K3TlB2Cl10 (C2) by ML-r²SCAN+rVV10 -> electron band mass 1.63 m₀
MnNd5 (R-3m) by ML-r2SCAN meta-GGA -> E_form 0.06 eV/atom
MgScAlO4 (R3m) by ML-r²SCAN+rVV10 -> K0 181 GPa
Ge–HgZnS (Hg content 56.25%) heterointerface, (110) orientation, at the in-plane lattice constant of Si by ML-HSE06 + spin-orbit coupling (remark: this method failed a lab check) -> conduction band offset Ec(Hg0.5625Zn0.4375S) − Ec(Ge) -0.60 eV
ZnSeTe (Te content 25%)–ZnSeTe (Te content 56.25%) heterointerface, (001) orientation, at the in-plane lattice constant of InP by ML-HSE06 + spin-orbit coupling (remark: this method failed a lab check) -> valence band offset Ev(ZnSe0.75Te0.25) − Ev(ZnSe0.4375Te0.5625) -0.19 eV
a-Al2O3/crystalline Cr3Pt interface by ML-r2SCAN meta-GGA (remark: a learned potential made the glass; this method failed a lab check) -> effective work function of the metal on the dielectric 4.54 eV
Zr2Co3Si4 (Cmce) by ML-r2SCAN meta-GGA -> resistivity ρ at 300 K 44.7 μΩ-cm
Y2CoPbO6 (P21/c), absolute temperature 300 K by ML-r²SCAN+U -> lattice thermal conductivity without isotope scattering 3.10 W/(m K)
BaMoO3(SeO3) (P21/c), La at the Ba position, growth conditions giving the lowest defect formation energy by ML-r²SCAN with HSE06 band edges (remark: further charges may be stable) -> ΔHf (EF = E_VBM + Eg/2) 0.59 eV
KNaSe (P4/nmm) by ML-r2SCAN meta-GGA (remark: without LO-TO splitting) -> highest Γ-point phonon frequency 197 1/cm
ScZn2Sn (Pnma) by ML-r2SCAN meta-GGA -> E_form -0.36 eV/atom
Hg2BeS3 (Imm2) by ML-r²SCAN+rVV10 -> shear modulus μ 24.0 GPa
Ta5Al4(10-10) (P63/mcm) by ML-r2SCAN meta-GGA -> surface energy γ 2.30 J/m2
ScSe on AlGaN2(10-10) by ML-r2SCAN meta-GGA -> interfacial energy -0.30 J/m2
ZnH17C12NO (P-1), O vacancy by ML-DD-RSH-CAM (remark: further charges may be stable) -> acceptor level (0/−) above Ev 5.52 eV
a-ZrO2/crystalline MgZr interface, with 2 O/nm² at the interface by ML-r2SCAN meta-GGA (remark: a learned potential made the glass) -> unrelaxed W_sep 3.80 J/m2
melt-quenched amorphous Si41Sb37Te22 (at.%) by ML-r2SCAN meta-GGA (remark: a learned potential made the glass) -> zero-frequency dielectric constant 22.0
YGe3(001) on trigonal La2O3(0001) by ML-r²SCAN+rVV10 (remark: this method failed a lab check) -> work of separation 1.01 J/m2
In0.3125Al0.6875N/Mg0.125Zn0.875O on GaN(0001) by ML-HSE06 + spin-orbit coupling (remark: this method failed a lab check) -> conduction band offset Ec(Mg0.125Zn0.875O) − Ec(In0.3125Al0.6875N) -0.01 eV
GaAsP (P content 87.5%)–CdSSe (Se content 18.75%) heterointerface, (001) orientation, at the in-plane lattice constant of GaAs by ML-HSE06 + spin-orbit coupling (remark: this method failed a lab check) -> valence band offset Ev(GaAs0.125P0.875) − Ev(CdS0.8125Se0.1875) 0.89 eV
interface between Ni(001) and Y2SiO5(001) by ML-r²SCAN+rVV10 with HSE06 band edges -> Schottky barrier Φn 3.26 eV
BeGeAs2 (I-42d), temperature: 300 by ML-r2SCAN meta-GGA -> isotope-pure κph at T = 300 K, averaged over directions (BTE, r2SCAN) 55 W/(m K)
GdB6 on 3C-SiC(110) by ML-r2SCAN meta-GGA -> interfacial energy 2.48 J/m2
MgF2 (Pbcn), S on F's site by ML-HSE06 hybrid DFT (remark: further charges may be stable) -> acceptor level (0/−) above Ev 5.75 eV